Ge<sub>0.62</sub>Ba<sub>0.27</sub>Ti<sub>0.11</sub>O<sub>1.73</sub> glass was studied in ML-r2SCAN+rVV10 (remark: a learned potential made the glass), where its E<sub>form</sub> equals -2.30 eV/atom. Within ML-r2SCAN+rVV10, glassy In<sub>0.65</sub>Sb<sub>0.27</sub>Ta<sub>0.08</sub> (remark: a learned potential made the glass) is found to have an E<sub>form</sub> of 0.07 eV/atom. Within ML-r2SCAN+rVV10, melt-quenched amorphous Si22.7B16.5O41.9N18.8 (remark: a learned potential made the glass) is found to have an E<sub>form</sub> of -2.15 eV/atom. Se<sub>0.91</sub>Ga<sub>0.05</sub>Ag<sub>0.04</sub> glass was studied in ML-r2SCAN+rVV10 (remark: a learned potential made the glass), where its E<sub>form</sub> equals 0.02 eV/atom. Within ML-r2SCAN+rVV10, Hf<sub>0.82</sub>Na<sub>0.18</sub>O<sub>1.73</sub> glass (remark: a learned potential made the glass) is found to have an E<sub>form</sub> of -3.59 eV/atom. Cu<sub>0.73</sub>Bi<sub>0.17</sub>N<sub>0.1</sub> glass was studied in ML-r2SCAN meta-GGA (remark: a learned potential made the glass), where its E<sub>form</sub> equals 0.24 eV/atom. glassy Ta<sub>0.64</sub>P<sub>0.22</sub>Al<sub>0.14</sub> was studied in ML-r2SCAN meta-GGA (remark: a learned potential made the glass), where its E<sub>form</sub> equals -0.35 eV/atom. amorphous Ta47Ti31Al19Te3 oxide was studied in ML-r2SCAN+rVV10 (remark: a learned potential made the glass), where its E<sub>form</sub> equals -3.08 eV/atom.